These calculated values have been blurred a little, so none is exact.

Turning to As incorporated on Ge or Si sites at the boundary between the Si$_{0.5}$Ge$_{0.5}$ layer and the underlying Si(110) (1.19·10¹⁴ at./cm²) (remark: the alloy is an ordered stand-in), the approximate HSE06 segregation energy from bulk Si amounts to about -0.01 eV.
Within approximate HSE06, the E(2+/+) - E$_{VBM}$ for P on C's site next to interstitial C in 4H-SiC (P63mc) comes to 1.2 eV.
According to approximate r²SCAN, the E$_{b}$(sol–vac) (attraction positive) for diffusion of molybdenum-site indium via molybdenum vacancies in molybdenum equals 0.64 eV.
As for a Σ13(510) grain boundary in Cu (second structure) with vacancies at both the loose site and the tight site, the E$_{seg}$ per defect with approximate LDA (VASP, on a learned potential's structure) comes out at about -1.33 eV.
This section concerns N on O's site next to interstitial H in monoclinic HfO2 (P21/c), whose pair binding energy (positive = bound) for N$_{O}$′ + H$_{i}$′ ⇌ (N$_{O}$–H$_{i}$)′′ in approximate PBE0 is -0.21 eV.
The approximate r2SCAN+rVV10 with HSE06 band edges data give the CBO (GeTe relative to Ba$_{2}$SnO$_{4}$) for a GeTe(11$\bar{2}$0) (R3m)/Ba$_{2}$SnO$_{4}$(001) (I4/mmm) heterostructure as -0.85 eV.
For Au(111)/La-terminated La$_{2}$SiO$_{5}$(010), approximate r2SCAN+rVV10 with HSE06 band edges gives the n-type barrier height as about 4.04 eV.
In the case of the In$_{0.5}$Ga$_{0.5}$P/GaAs(001) interface, the VBO (In$_{0.5}$Ga$_{0.5}$P relative to GaAs) from approximate HSE06 is about -0.32 eV.
Result for the monolayer HfS$_{2}$/Pb(110) interface, approximate r2SCAN+rVV10 level, ideal work of separation (unrelaxed): 0.23 J m-2.
Within approximate r²SCAN, the segregation energy from bulk Si for the copper interstitial defect at the interface formed by Si$_{0.5}$Ge$_{0.5}$ on the (001) face of silicon (0.84·10¹⁴ at./cm²) (remark: another sort of site lies lower; the alloy is an ordered stand-in) comes to 0.0 eV.
For Cu migration by the vacancy mechanism in Ru (P63/mmc, hcp, on Ru's site, paired with a vacancy of Ru), we find the approximate r²SCAN energy barrier for three-dimensional migration to be 1.84 eV.
